Neural-network predictions (not simulated directly)

According to ML-r²SCAN, Mg3Sn on an Al2O3 substrate (remark: a learned potential made the glass; this method failed a lab check) has an effective work function of 3.3 eV. According to ML-r²SCAN+rVV10, a tetragonal MgBe2Cr2(110) slab (space group I4/mmm, #139) has a work function of 4.4 eV. At the ML-r²SCAN level, largely disordered Pb3Ti on a HfSiO4 substrate (remark: a learned potential made the glass; this method failed a lab check) shows an effective work function of 4.1 eV. At the ML-r²SCAN level, the Cr3Si/F-terminated diamond(001) contact shows an interface energy of -1.3 J/m². At the ML-r²SCAN level, the W2B/GaN(10-10) contact shows an interface energy of 2.5 J/m². According to ML-r²SCAN, the Pt–Ga antisite pair in hexagonal Pt3Ga2 (space group P63/mmc, #194) (charge: 0) has an energy to exchange two nearby atoms of 1.8 eV. According to ML-r²SCAN+U, tetragonal KBaNpO4 (space group I4mm, #107) has an energy of formation of -3.0 eV/atom. At the ML-r²SCAN+rVV10 level, triclinic C28H14F10N4 (space group P-1, #2) shows a mean electron mass of 6 m_e. At the ML-r²SCAN level, monoclinic TlHg3TiTa3O14 (space group P21, #4) shows a mean lattice thermal conductivity with one isotope of each element at 300 K by the Boltzmann equation in r2SCAN of 1.5 W/(m K). At the ML-r²SCAN+rVV10 with HSE06 band edges level, a missing Cu atom in tetragonal CuMg2AlSe4 (space group I-4, #82) (remark: further charges may be stable) shows a transition level above valence band (0/-1) of 0.4 eV. At the ML-r²SCAN level, BaPt3Si7 (space group R-3c) shows an estimated band gap of 0.0 eV. According to ML-r²SCAN with HSE06 band edges, the ScPd/Ga2AsSb(110) contact (remark: this method failed a lab check) has an electron barrier of 0.0 eV. At the ML-r²SCAN level, tetragonal Y6Al10PdAu21 (space group P42nm, #102) shows an estimated band gap of 0.0 eV. At the ML-r²SCAN+rVV10 level, tetragonal Zr2Fe4In (space group I4/mmm, #139) shows an energy of formation of -0.1 eV/atom. At the ML-r²SCAN level, a monoclinic Mg5SeTe4(101) slab (space group C2/m, #12) shows a surface energy of 0.3 J/m2. According to ML-r²SCAN+rVV10, trigonal CsLiTeBr6 (space group P312, #149) has a bulk modulus of 13 GPa.